Estimated by a model fitted to DFT

Calculations on P on Hf's site next to Sr on Hf's site in monoclinic HfO2 in P21/c with ML-predicted HSE06 yield a binding energy Eb for P_Hf′ + Sr_Hf′′ -> (P_Hf-Sr_Hf)′′′ (energy cost of separating the pair) of 0.24 eV.